Estimates, from a fitted model

Columns: ML-estimated direct band gap [eV]; ML-estimated Debye temperature [K]; ML-estimated shear modulus [GPa]
GeS$_{0.74}$Se$_{0.26}$ [Pnma], 1.46 255 22
Sn$_{0.0156}$Si$_{0.0104}$P$_{0.966}$Tl$_{0.008}$, 1.87 321 18
Cs$_{2}$AgBiBr$_{2.87}$I$_{3.13}$, 2.20 124 8
Br$_{2}$H$_{2}$LiO$_{9}$P, 5.36 314 17
AsBaCsO$_{4}$, 6.09 256 22
Ge0.2Sn0.8S, 1.37 223 20
BaF$_{5}$PSnTi, 2.54 282 25
Al$_{2}$Eu$_{3}$Gd$_{6}$Mn$_{2}$S$_{17}$, 1.83 268 31
C$_{19}$Sr$_{15}$, 1.55 287 21
Cl$_{2}$HK, 7.71 229 8
GaLu$_{5}$Pt$_{3}$S$_{15}$, 1.76 247 32
CoP$_{3}$Sn$_{3}$, 0.65 352 51
Co$_{5}$O$_{12}$Pr$_{3}$, 1.94 462 71
AlH$_{9}$InN$_{5}$, 4.41 445 22
H$_{6}$OSn$_{2}$, 4.29 195 6.7
Sr4Ga2Bi2Sb2O15, 4.13 393 57